# ML estimates for real and hypothetical materials (not calculations)

[ML-r²SCAN] F2 In5 Mg4 (Fmmm): lowest Drude plasma frequency = 3.5 eV